MgSnSe (space group P-3m1)
functional: ML-r²SCAN+rVV10
shear modulus: 14.7 GPa

Nb3Co3N (space group Fm-3m)
functional: ML-PBEsol
shear modulus: 116 GPa